formula  space group  case  functional  remark  result
Au₃SnP₇ (0 1 0)  P2₁/m, #11  from the bulk band edges  ML-HSE  -  VBM depth below vacuum 4.75 eV
Li2MgIn2SnBr10  I4/mmm  -  ML-r2SCAN+rVV10  -  hole effective mass m_p* 1.10 mₑ
Li8Mg8Al7CoP16  P-4m2  -  ML-r²SCAN  without LO-TO splitting  highest optical phonon frequency at Γ 475 cm^-1
Au(001) on top of ScPO₄(100)  -  -  ML-r2SCAN+rVV10  this method failed a lab check  W_sep 0.55 J/m^2